Machine-learning estimates for materials that may not exist (not simulated directly).

Calculations on the (11-1) face of Rb2TiO3 (rubidium metatitanate) in C2/c with ML-r2SCAN yield a VBM depth below vacuum of 4.14 eV. With ML-r2SCAN, we obtain for the (01-1) face of Hf3La2O9 in P1 a VBM depth below vacuum of 6.08 eV. With ML-r2SCAN+rVV10, we obtain for the (20-1) surface of Rb2Pb2Te3 in C2/c a VBM depth below vacuum of 3.88 eV. Calculations on the (10-10) face of B5Ba10CuN8Sb4 in P6_3/mmc with ML-r2SCAN yield a VBM depth below vacuum of 2.60 eV. With ML-r2SCAN+rVV10, we obtain for the (130) face of Mg5OS4 in I4 a VBM depth below vacuum of 5.53 eV. Calculations on the (11-20) surface of Cd4ZnS5 in R3m with ML-r2SCAN+rVV10 yield a VBM depth below vacuum of 6.27 eV. With ML-r2SCAN, we obtain for the (011) face of Mg2O10STeV2 in P-1 a VBM depth below vacuum of 5.53 eV. Calculations on the (101) face of ordered Na0.8Li0.2F in Immm with ML-r2SCAN yield a VBM depth below vacuum of 7.08 eV. With ML-r2SCAN+rVV10, we obtain for the (0001) surface of Bi2Te2Se in R-3m a VBM depth below vacuum of 5.53 eV. With ML-r2SCAN, we obtain for the (111) face of AgAsGeSe3 in Cc a VBM depth below vacuum of 5.25 eV. With ML-r2SCAN, we obtain for the (0001) face of CsNbS2 in P6_3/mmc a VBM depth below vacuum of 1.94 eV. With ML-r2SCAN, we obtain for the (11-2) surface of Na9TlTc3Br18Cl6 in Cm a VBM depth below vacuum of 6.55 eV. Calculations on the (10-2) face of Bi2Lu2O12Ti3 in P-1 with ML-r2SCAN yield a VBM depth below vacuum of 6.17 eV. With ML-r2SCAN, we obtain for the (210) face of NaSbSr in Pnma a VBM depth below vacuum of 3.95 eV. Calculations on the (5-4-13) face of BeAl2O4 (beryllium aluminate) in R-3 with ML-r2SCAN yield a VBM depth below vacuum of 6.48 eV. Calculations on the (100) face of ordered HfSn0.5Ge0.5S4 in Cmm2 with ML-r2SCAN yield a VBM depth below vacuum of 6.44 eV. Calculations on the (001) face of Ca5N6Ti2 in C2/m with ML-r2SCAN yield a VBM depth below vacuum of 2.84 eV. With ML-r2SCAN, we obtain for the (001) face of Ge3La2N4 in P-42_1m a VBM depth below vacuum of 4.24 eV. With ML-r2SCAN, we obtain for the (011) face of Ca3(PO4)2 (tricalcium phosphate) in P2_1/c a VBM depth below vacuum of 5.84 eV. Calculations on the (130) face of CsCuSe4Sm2 in Cmcm with ML-r2SCAN (remark: 4f levels left out) yield a VBM depth below vacuum of 4.30 eV. With ML-r2SCAN, we obtain for the (201) face of AgCuF6Sc in C2/c a VBM depth below vacuum of 6.40 eV. With ML-r2SCAN, we obtain for the (11-1) face of xanthoconite silver thioarsenite a VBM depth below vacuum of 5.46 eV. With ML-r2SCAN, we obtain for the (010) face of MnO5Zn4 in Immm a VBM depth below vacuum of 3.90 eV. With ML-r2SCAN, we obtain for the (100) surface of Ca8TcAg4O12 in P41212 a VBM depth below vacuum of 3.63 eV.